crystal, symmetry, functional, static dielectric constant
Pr3O4Cl, Cmcm, ML-r2SCAN, 13.8
tetragonal BiPbO₂At, I4mm, ML-r2SCAN, 61.1
tetragonal GdFrS₄, P4/nbm, ML-r2SCAN and r2SCAN+rVV10, 9.9
CdCu2GeRuO8, P-1, ML-r2SCAN, 19.8
orthorhombic Pd₂Na₃Cl₂F₆, Cmce, ML-PBEsol+U, 6.7
orthorhombic ordered MgSe₀.₇₅Te₀.₂₅, Pmn2₁, ML-r2SCAN and r2SCAN+rVV10, 6.9
AlCrWO6, P-31c, "ML-r2SCAN, with HSE06's ε∞", 20.7
monoclinic Zn₂BaSi₇Ge₁₄N₃₀, Pc, ML-PBEsol, 12.0
orthorhombic Ni₃Mn₂Hf₈O₂₁, Imm2, ML-PBEsol+U, 20.5
orthorhombic CdBe₂Te₂Se₄, Cmm2, ML-r2SCAN0, 11.2
tetragonal P₂O₅, P4₁2₁2, ML-r2SCAN, 6.40
tetragonal Bi₂YO₄Br, P4/mmm, ML-r2SCAN, 23.7